Compound  Space group  System  Method  Valence band maximum below the vacuum level [eV]
AgLaTeS(0001) surface  R-3m  from the bulk band edges  ML-r2SCAN+rVV10  5.5
SnNa2TeO6(0001) surface  P-31c  from the bulk band edges  ML-r²SCAN  5.6
Si3Sn3Te5As2S4(1-21) surface  P-1  from the bulk band edges  ML-r2SCAN+rVV10  5.2
MnAl2O4(211) surface  Imma  from the bulk band edges  ML-r2SCAN+U  5.0
Mg2Sc2Te5  P-1  (1-10) surface, from the bulk band edges  ML-r2SCAN+rVV10  5.1
AgTeF5(010) surface  C2/c  from the bulk band edges  ML-HSE  7.5
Mo2ZnO7(001) surface  P1  from the bulk band edges  ML-r2SCAN+rVV10  8.7
CdMgTe2(11-23) surface  R3m  from the bulk band edges  ML-HSE  6.2